Neither calculated nor measured, every value below is a machine-learned model's estimate of what the named method would find. Some random noise has been added.

The neutral-pair binding energy (positive when the pair is more stable than its separate neutral parts) for Si containing one Sc atom in an interstitial position and an interstitial Co atom as nearest neighbours, according to ML-estimated HSE06, is about 1.31 eV.
Applied to As on a host lattice site adjacent to Zr at an interstitial site in Si (Fd-3m), ML-estimated HSE06 gives the binding energy (energy released when two neutral defects form a neutral pair) as about 0.2 eV.
Q: What is the ML-estimated HSE06 defect-pair binding energy for one B atom in place of a host Si atom as a nearest neighbour of W occupying one Si site in SiGe (remark: all defects neutral)? A: about -0.07 eV.
The table lists the ML-estimated HSE06 binding energy (energy released when two neutral defects form a neutral pair) for interstitial Pd and the Pd_i defect in adjacent positions in the silicon lattice as 1.1 eV.
We consider a vacancy with two Bi and two In on neighbouring lattice sites in Ge, for which the ML-estimated HSE06 total binding energy (neutral cluster relative to all its separate neutral parts, positive if bound) is 4.93 eV.
The ML-estimated HSE06 functional places the trapping energy (energy released when the neutral cluster binds one more neutral interstitial) for the defect in Ge made by adding Li at an interstitial site to the dopant-decorated vacancy Sn4V at 1.0 eV.
Applied to a single N interstitial directly beside the vanadium-on-Ge substitution in germanium, ML-estimated HSE06 gives the neutral binding energy (referenced to the two isolated neutral defects, positive if pairing is favoured) as 2.9 eV.
If ML-estimated HSE06 is used for the Al interstitial as a nearest neighbour of one Cl atom in an interstitial position in silicon, the resulting pair stabilization energy (energy saved by combining two neutral defects into a neutral complex) is 0.5 eV.
Result for a vacancy with one Ge and two In on neighbouring lattice sites in Si (Fd-3m) (remark: all defects neutral), ML-estimated HSE06 level, total cluster binding energy: 4.1 eV.
Going by ML-estimated HSE06, the interstitial trapping energy (energy before capture minus energy after, neutral charge states throughout) for the complex formed when the Cr_i defect joins a dopant-vacancy complex of composition Ge4V in silicon should be 2.8 eV.
Method: ML-estimated HSE06; property: neutral-state binding energy; structure: a defect pair in silicon with an interstitial Pt atom next to an extra Pt atom between lattice sites; value: 1.3 eV.
At the ML-estimated HSE06 level, the total complex binding energy (summed formation energies of the neutral constituents minus that of the neutral cluster) for a monovacancy with two Sb and two In substituted in its first shell in Si (Fd-3m) is 6.4 eV.
Here the incremental interstitial binding energy for the vacancy-centred Te2V cluster in Si (Fd-3m) with Au at an interstitial site attached (remark: all defects neutral) is given by ML-estimated HSE06 as 3.9 eV.
